Surrogate-model predictions

estimated r2SCAN+rVV10 predicts that P4/mmm PdHg (110) on top of C2/m TiO (001) has a work of separation of 1.9 J/m².

estimated r2SCAN+rVV10 predicts that Cu(001) on Ti-ended Ti3SiC2(0001) (312 MAX structure) (remark: this method has passed no lab check, and failed one on pairs that react) has a work of separation of 4.3 J/m².